These calculated values have been blurred a little, so none is exact.

We report the approximate HSE06 triple acceptor level (2-/3-) below Ec for a zirconium-on-aluminum substitution neighboring the aluminum vacancy in wurtzite AlN (remark: at or just beyond a band edge in HSE06) as about -0.29 eV.
Modelling vacancy-mediated indium diffusion on the yttrium sublattice in bixbyite Y₂O₃ (triply negative) with approximate r2SCAN, one finds that the E_mig for 3D diffusion is 2.47 eV.
Note on a fluorine-on-oxygen substitution neighboring a sulfur-on-oxygen substitution in alpha-quartz SiO₂ (remark: F_O–S_O(+1) has rearranged away from the named sites): transition level (1+/1-) above Ev with approximate HSE06 is 5.05 eV.
For the ΔEm for migration in the (0 0 1) plane for Liᵢ diffusion in corundum Al₂O₃ (singly positive), the approximate HSE06 value is 2.56 eV.
We report the approximate r2SCAN energy of the Ge-site substitutional defect in the first atomic layer on the Si₀.₅Ge₀.₅ side, relative to the primary interface site for N incorporated on Ge or Si sites at the boundary between the Si₀.₅Ge₀.₅ layer and the underlying Si(001) (incorporated dose: 1.69x10^14 at/cm2) (remark: another sort of site lies lower; the alloy is an ordered stand-in) as about 0.03 eV.
Note that the approximate r2SCAN+rVV10 interfacial work of separation for the Ni(001)/Sb₂O₃(100) interface (remark: this method failed a lab check: a work of adhesion's change between two substrates) is about 0.9 J/m^2.
Note that the approximate HSE06 Em along [0 0 1] for Caᵢ diffusion in α-quartz GeO₂ (doubly positive) is 0.1 eV.
